Estimated by a model fitted to DFT

We ran estimated r²SCAN+rVV10 on rhombohedral BaSiF<sub>6</sub>(10-10) on top of orthorhombic Ag<sub>2</sub>BaSnS<sub>4</sub>(001) and found that its work of separation is 0.49 J/m². We ran estimated r²SCAN+rVV10 on cubic AuZn(110) on top of rock-salt NaI(100) (remark: this method failed a lab check: work of separation) and found that its work of separation is 0.41 J/m². We ran estimated r²SCAN+rVV10 on fcc Ag(100) on top of rhombohedral RbTmS<sub>2</sub>(10-14) (remark: this method failed a lab check: work of separation) and found that its work of separation is 0.91 J/m². We ran estimated r²SCAN+rVV10 on tetragonal Th<sub>2</sub>N<sub>2</sub>Te(102) on top of trigonal Pr<sub>2</sub>O<sub>2</sub>S(01-11) and found that its work of separation is 0.94 J/m². We ran estimated r²SCAN+rVV10 on cubic La(100) on top of cubic Fe<sub>3</sub>O<sub>4</sub>(100) and found that its work of separation is 2.92 J/m². When defect chalcopyrite ZnAl<sub>2</sub>Se<sub>4</sub>(100) on top of cubic AgCl(100) is calculated with estimated r²SCAN+rVV10, the work of separation is 0.32 J/m². When tetragonal Ta<sub>2</sub>Ni(211) on top of L12 ThRh<sub>3</sub>(111) is calculated with estimated r²SCAN+rVV10, the work of separation is 4.86 J/m². When rhombohedral LiPb(11-20) on top of tetragonal AlInAs<sub>2</sub>(100) [zincblende (110)] is calculated with estimated r²SCAN+rVV10 (remark: this method failed a lab check: work of separation), the work of separation is 0.76 J/m². When fcc Pd(111) on top of rhombohedral InSe(0001) is calculated with estimated r²SCAN+rVV10 (remark: this method failed a lab check: work of separation), the work of separation is 1.07 J/m². We ran estimated r²SCAN+rVV10 on bcc Cr(111) on top of cubic SrMg(100) and found that its work of separation is 2.28 J/m². We ran estimated r²SCAN+rVV10 on tetragonal V<sub>8</sub>N(100) on top of cubic BaZrO<sub>3</sub>(100) (remark: this method failed a lab check: work of separation) and found that its work of separation is 2.3 J/m². When orthorhombic Co<sub>2</sub>Si(100) on top of cubic AlAs(100) is calculated with estimated r²SCAN+rVV10 (remark: this method failed a lab check: work of separation), the work of separation is 3.21 J/m². We ran estimated r²SCAN+rVV10 on trigonal SiO<sub>2</sub>(10-10) on top of rhombohedral GaF<sub>3</sub>(01-12) and found that its work of separation is 3.13 J/m². We ran estimated r²SCAN+rVV10 on orthorhombic HfSi<sub>2</sub>(001) on top of cubic Ge(100) (remark: this method failed a lab check: work of separation) and found that its work of separation is 1.62 J/m². We ran estimated r²SCAN+rVV10 on cubic LuNiSb(110) on top of cubic Ca<sub>3</sub>SnO(100) and found that its work of separation is 1.16 J/m². We ran estimated r²SCAN+rVV10 on cubic Ir(110) on top of cubic V<sub>3</sub>Sb(100) and found that its work of separation is 5.63 J/m². When I4/mmm TiGa3(101) on Imma BaAg2(011) is calculated with estimated r²SCAN+rVV10, the work of separation is 1.62 J/m². When rhombohedral KPrO<sub>2</sub>(10-14) on top of cubic ZnS(100) is calculated with estimated r²SCAN+rVV10, the work of separation is 1.05 J/m². We ran estimated r²SCAN+rVV10 on fcc Al(111) on top of HfO<sub>2</sub>(010) (Pbca) (remark: this method failed a lab check: work of separation) and found that its work of separation is 1.44 J/m². When hexagonal ZrB<sub>2</sub>(10-11) on top of tetragonal ZrO<sub>2</sub>(100) is calculated with estimated r²SCAN+rVV10 (remark: this method failed a lab check: work of separation), the work of separation is 1.79 J/m². When the ZrO2-terminated BaZrO<sub>3</sub>(001) (cubic perovskite structure)/RuAl(110) interface is calculated with estimated r²SCAN+rVV10 (remark: this method failed a lab check: a work of adhesion's change between two substrates), the work of separation is 1.51 J/m². We ran estimated r²SCAN+rVV10 on F-43m LuNiSb(110) on R-3m KLaS2(0001) and found that its work of separation is 0.29 J/m². We ran estimated r²SCAN+rVV10 on trigonal TiSe<sub>2</sub>(0001) on top of rhombohedral TlSbTe<sub>2</sub>(11-20) (remark: this method failed a lab check: work of separation) and found that its work of separation is 0.35 J/m². When cubic ScPt<sub>3</sub>(100) on top of orthorhombic ScGe<sub>2</sub>(010) is calculated with estimated r²SCAN+rVV10, the work of separation is 4.14 J/m². When the TiB(101) (FeB structure)/Zr(0001) interface is calculated with estimated r²SCAN+rVV10 (remark: this method has passed no lab check, and failed one on pairs that react), the work of separation is 4.79 J/m². We ran estimated r²SCAN+rVV10 on cubic NaBr(100) on top of cubic RbCaF<sub>3</sub>(100) and found that its work of separation is 0.38 J/m². When P3121 BaZnO2(01-12) on Cmcm Sr3Sn2O7(100) is calculated with estimated r²SCAN+rVV10, the work of separation is 1.03 J/m². When cubic CoSi<sub>2</sub>(111) on top of monoclinic Sc<sub>2</sub>Si<sub>2</sub>O<sub>7</sub>(110) is calculated with estimated r²SCAN+rVV10 (remark: this method failed a lab check: work of separation), the work of separation is 0.93 J/m². We ran estimated r²SCAN+rVV10 on cubic LaS(100) on top of hexagonal PdTe(10-10) and found that its work of separation is 1.52 J/m². We ran estimated r²SCAN+rVV10 on C15 MgCu<sub>2</sub>(100) on top of cubic MgAg(100) and found that its work of separation is 2.29 J/m². When Fm-3m TiC(100) on P-4m2 InGaAs2(112) [zincblende (110)] is calculated with estimated r²SCAN+rVV10 (remark: this method failed a lab check: work of separation), the work of separation is 0.79 J/m². When cubic KBr(100) on top of orthorhombic Te<sub>2</sub>SO<sub>7</sub>(010) is calculated with estimated r²SCAN+rVV10, the work of separation is 0.13 J/m².